Predictions of a model fitted to DFT for possibly hypothetical materials:

With ML-r2SCAN, we obtain for a (10-12)-oriented surface of trigonal CaTaMo6S10 (P-3m1) an E_ad of C using r²SCAN of 3.15 eV. With ML-RPBE, we obtain for the (110) surface of CdSnP2 (I-42d) a DFT-RPBE adsorption energy E_ads of H of -0.19 eV. Calculations on a (100)-oriented surface of orthorhombic La4Ag3Zn (Pmm2) with ML-RPBE yield a CO adsorption energy (RPBE) of -1.59 eV. Calculations on the (010) surface of Nb3Ta2Bi6 (Cmmm) with ML-r2SCAN yield an E_ad of H using r²SCAN of -0.09 eV. With an ML model of the study of adsorption in HSE06 (starting from r²SCAN's structures), we obtain for a (10-11)-oriented surface of rhombohedral Si12HgSe6 (R-3) a HSE06 adsorption energy of CO of -0.60 eV. With ML-RPBE, we obtain for a (0001)-oriented surface of rhombohedral Ni4Rh2Ge5 (R-3m) a DFT-RPBE adsorption energy E_ads of C of 3.45 eV. Calculations on a (112)-oriented surface of tetragonal LaCuAl5 (P4/mmm) with ML-RPBE yield a CO adsorption energy (RPBE) of -0.78 eV. Calculations on a (001)-oriented surface of tetragonal AgAl3As2Se2 (P-4m2) with an ML model of the study of adsorption in HSE06 (starting from r²SCAN's structures) yield an adsorption energy E_ads of H at the HSE06 level of 1.69 eV. Calculations on a (0001)-oriented surface of rhombohedral zirconium monochloride (ZrCl) (R-3m) with ML-RPBE yield a CO adsorption energy (RPBE) of 0.03 eV. Calculations on a (111)-oriented surface of triclinic Hf2Ga2N (P1) with an ML model of the study of adsorption in HSE06+D4 (starting from r²SCAN's structures) yield an energy of adsorption of sulfur from D4-corrected HSE06 of -2.68 eV. With an ML model of the study of adsorption in HSE06 (starting from r²SCAN's structures), we obtain for a (001)-oriented surface of orthorhombic Y2ZrFe2 (Immm) an adsorption energy E_ads of Cl at the HSE06 level of -3.02 eV. Calculations on a (110)-oriented surface of orthorhombic Hf13Pt2Si4 (Cmcm) with ML-RPBE yield a DFT-RPBE adsorption energy E_ads of O of -3.22 eV. With an ML model of the study of adsorption in HSE06 (starting from r²SCAN's structures), we obtain for a (02-1)-oriented surface of triclinic Gd4NiTi2O12 (P-1) an adsorption energy E_ads of H at the HSE06 level of -2.83 eV. Calculations on a (10-14)-oriented surface of rhombohedral HfZn12PdPt5 (R-3m) with an ML model of the study of adsorption in HSE06+D4 (starting from r²SCAN's structures) yield an energy of adsorption of nitrogen from D4-corrected HSE06 of -0.89 eV. Calculations on a (2-11)-oriented surface of triclinic Ba5Bi6O18 (P1) with ML-r2SCAN yield a r2SCAN-calculated adsorption energy E_ads for NH3 of -1.18 eV. With ML-RPBE, we obtain for a (101)-oriented surface of tetragonal MnCo4SnPt5 (I4/mmm) a CO adsorption energy (RPBE) of -1.33 eV. Calculations on the (101) surface of Sr4Zn3Al (I4/mmm) with ML-RPBE yield a DFT-RPBE adsorption energy E_ads of H of -0.41 eV. Calculations on a (021)-oriented surface of orthorhombic BaCu2Si2 (Cmcm) with an ML model of the study of adsorption in HSE06 (starting from r²SCAN's structures) yield a HSE06 adsorption energy of H2O of -0.59 eV. Calculations on a (0001)-oriented surface of rhombohedral Na4Pu3AsS8 (R-3m) with ML-r2SCAN yield a r2SCAN-calculated adsorption energy E_ads for NH3 of -0.78 eV. With an ML model of the study of adsorption in HSE06+D4 (starting from r²SCAN's structures), we obtain for a (10-2)-oriented surface of triclinic C16H12O10 (P-1) an energy of adsorption of hydrogen from D4-corrected HSE06 of 0.32 eV. With ML-r2SCAN, we obtain for a (10-11)-oriented surface of rhombohedral Ca5Y3S8 (R-3m) an E_ad of H using r²SCAN of -0.63 eV. With ML-RPBE, we obtain for the (100) surface of La3Cu5Ge5W4 (Pa-3) a DFT-RPBE adsorption energy E_ads of N of -1.11 eV. Calculations on the (001) surface of Ba2PdSi (Amm2) with ML-RPBE yield a DFT-RPBE adsorption energy E_ads of N of -0.57 eV. With an ML model of the study of adsorption in HSE06+D4 (starting from r²SCAN's structures), we obtain for a (010)-oriented surface of orthorhombic Sc3NbGaCd7 (Imm2) a HSE06-D4 adsorption energy of CO of -1.99 eV. With ML-RPBE, we obtain for a (112)-oriented surface of tetragonal La2Rh3CuSn4 (P-4m2) a DFT-RPBE adsorption energy E_ads of H of -0.37 eV. Calculations on the (10-14) surface of AgYO2 (R-3m) with an ML model of the study of adsorption in HSE06 (starting from r²SCAN+rVV10's structures) yield an adsorption energy E_ads of O at the HSE06 level of 3.17 eV. With ML-BEEF-vdW, on RPBE's structures, we obtain for a (10-12)-oriented surface of trigonal K6PdH2 (P-3m1) an adsorption energy ΔE_O calculated with the BEEF-vdW functional of -1.19 eV. With ML-BEEF-vdW, on RPBE's structures, we obtain for a (10-11)-oriented surface of rhombohedral Zr7WB16 (R-3m) an adsorption energy ΔE_Cl calculated with the BEEF-vdW functional of -2.14 eV. With an ML model of the study of adsorption in HSE06 (starting from r²SCAN's structures), we obtain for the (20-21) surface of V4GePN2 (P-6m2) a HSE06 adsorption energy of CO of -1.43 eV. With ML-r2SCAN, we obtain for the (001) surface of Co21RhAl17Te2 (I4mm) an E_ad of F using r²SCAN of 0.65 eV. Calculations on a (010)-oriented surface of orthorhombic Sm3Ni6Sn2 (Cmc2_1) with ML-RPBE yield a DFT-RPBE adsorption energy E_ads of H of -0.63 eV. Calculations on a (11-20)-oriented surface of rhombohedral V4CoAl2 (R-3m) with ML-RPBE yield a DFT-RPBE adsorption energy E_ads of O of -2.22 eV.